A fitted model's guesses for materials that may not exist.

With ML-r²SCAN+U, we obtain for BiNaO$_5$Si (C2/c, No. 15) a shear modulus of 48.5 GPa. With ML-r²SCAN, we obtain for amorphous Sb50Al27Sc23 oxynitride with 15% N (remark: a learned potential made the glass) a ΔE$_{form}$ of -2.21 eV per atom.